At the ML-r2SCAN meta-GGA level, La2Mn5Al8Au [R-3m] shows a lowest plasma frequency of 1.71 eV. According to ML-r2SCAN meta-GGA, RbClO4 [Pnma] has a total infrared intensity of 1771 km/mol. At the ML-r2SCAN meta-GGA level, Pb4BCl6 [Pbam] shows an isochoric specific heat at 298 K of 0.245 J/(g K). At the ML-r2SCAN meta-GGA level, NaMgGaAgF7 [Pnma] (calculated at 300 K) shows a frequency below which heat is carried (50%) of 49.9 cm-1. At the ML-r2SCAN meta-GGA level, MgTi3MnMo3N8 [Pm-3m] shows an interband ε2 (1.25 eV) of 25.3. According to ML-HSE06 hybrid DFT, Ba2Zr2TiO8 [Cm] has a predicted least direct gap of 4.42 eV. At the ML-r2SCAN meta-GGA level, Hf2ZrRu [P4/mmm] shows a reflectance (550 nm) of 54.4 %. At the ML-r2SCAN meta-GGA level, Be10Si3O16 [P-4] shows a vibrational free energy (50 K) of 113.3 meV/atom.